Within ML-DFT (r2SCAN), triclinic strontium bismuth oxide Sr₃Bi₂O₆ in P1̄, No. 2 is found to have an intensity of the strongest IR band of 885 km/mol.

triclinic Pd₄H₁₂BRbO₁₂Ca in P1, No. 1 was studied in ML-r2SCAN+rVV10 and r2SCAN, where its intensity of the strongest IR band equals 4936 km/mol.

Within ML-r2SCAN+rVV10 and r2SCAN, monoclinic strontium gallium sulfide SrGaS₃ in P2₁/c, No. 14 is found to have an intensity of the strongest IR band of 226 km/mol.

SnCl2 in Pnma was studied in ML-r2SCAN+rVV10 and r2SCAN, where its intensity of the strongest IR band equals 292 km/mol.

Within ML-r2SCAN+rVV10 and r2SCAN, triclinic Sr(HSO₃)₂ in P1̄, No. 2 is found to have an intensity of the strongest IR band of 3058 km/mol.

Within ML-r2SCAN+rVV10 and r2SCAN, rhombohedral rubidium terbium telluride RbTbTe₂ in R3̄m, No. 166 is found to have an intensity of the strongest IR band of 446 km/mol.

Within ML-DFT (r2SCAN), monoclinic Lu₂ZrTiGe₂O₁₁ in Cm, No. 8 is found to have an intensity of the strongest IR band of 2406 km/mol.

monoclinic copper nickel oxide CuNiO₂ in C2/m, No. 12 was studied in ML-r2SCAN+U and HSE06, where its intensity of the strongest IR band equals 704 km/mol.

Within ML-r2SCAN+rVV10 and r2SCAN, BaSb2O4 in C2/m is found to have an intensity of the strongest IR band of 1762 km/mol.

Ac2Sn2SbPO12 in Imm2 was studied in ML-DFT (r2SCAN), where its intensity of the strongest IR band equals 2079 km/mol.

ZnCoAs2O7 in P21/c was studied in ML-DFT (r2SCAN), where its intensity of the strongest IR band equals 851 km/mol.

Mg3Zn7F20 in P2/m was studied in ML-DFT (r2SCAN), where its intensity of the strongest IR band equals 1122 km/mol.

rhombohedral nickel zirconium fluoride NiZrF₆ in R3̄, No. 148 was studied in ML-DFT (r2SCAN), where its intensity of the strongest IR band equals 1381 km/mol.

Within ML-DFT (r2SCAN), Y3Nb3MoO15 in C2/c is found to have an intensity of the strongest IR band of 3190 km/mol.

monoclinic Ag₂MgSiTe₃S in Cm, No. 8 was studied in ML-r2SCAN+rVV10 and r2SCAN, where its intensity of the strongest IR band equals 570 km/mol.

Within ML-DFT (r2SCAN), orthorhombic NaMg₃ZnSb₆As in C222, No. 21 is found to have an intensity of the strongest IR band of 480 km/mol.

monoclinic KCuGe₃F₁₅ in C2/m, No. 12 was studied in ML-r2SCAN+U and HSE06, where its intensity of the strongest IR band equals 682 km/mol.

orthorhombic Ba₃TeS₂ in Immm, No. 71 was studied in ML-r2SCAN+rVV10 and r2SCAN, where its intensity of the strongest IR band equals 484 km/mol.

Within ML-r2SCAN+rVV10 and r2SCAN, PtSeSO5 in P21 is found to have an intensity of the strongest IR band of 1397 km/mol.

orthorhombic rubidium calcium oxide Rb₃CaO₇ in Cmcm, No. 63 was studied in ML-DFT (r2SCAN), where its intensity of the strongest IR band equals 699 km/mol.

Within ML-r2SCAN and HSE06, monoclinic Ba₂RuO₂Se₂ in C2/m, No. 12 is found to have an intensity of the strongest IR band of 1313 km/mol.

Within ML-r2SCAN+rVV10 and r2SCAN, hexagonal Al₂MoSe₂S₄ in P6̄m2, No. 187 is found to have an intensity of the strongest IR band of 869 km/mol.

orthorhombic silver scandium hafnium sulfide AgScHfS₄ in Imma, No. 74 was studied in ML-DFT (r2SCAN), where its intensity of the strongest IR band equals 975 km/mol.

Within ML-DFT (r2SCAN), trigonal radium yttrium molybdenum oxide Ra₃Y₂MoO₉ in P3̄m1, No. 164 is found to have an intensity of the strongest IR band of 4623 km/mol.

orthorhombic BaSrMgSbP in Cmc2₁, No. 36 was studied in ML-r2SCAN+rVV10 and r2SCAN, where its intensity of the strongest IR band equals 425 km/mol.

triclinic rubidium gadolinium molybdenum oxide RbGdMo₂O₈ in P1̄, No. 2 was studied in ML-r2SCAN and HSE06, where its intensity of the strongest IR band equals 1803 km/mol.

Within ML-DFT (r2SCAN), Cu3Ge2O7 in I4/mmm is found to have an intensity of the strongest IR band of 2250 km/mol.

trigonal SrPtSO₆ in P312, No. 149 was studied in ML-DFT (r2SCAN), where its intensity of the strongest IR band equals 3769 km/mol.

Within ML-r2SCAN+U and PBEsol+U, P3O5 in P2/c is found to have an intensity of the strongest IR band of 1616 km/mol.

monoclinic magnesium vanadium oxide Mg₂V₂O₇ in C2/m, No. 12 was studied in ML-DFT (r2SCAN), where its intensity of the strongest IR band equals 3120 km/mol.

tetragonal barium gallium niobium oxide Ba₂GaNbO₆ in P4̄m2, No. 115 was studied in ML-DFT (r2SCAN), where its intensity of the strongest IR band equals 4248 km/mol.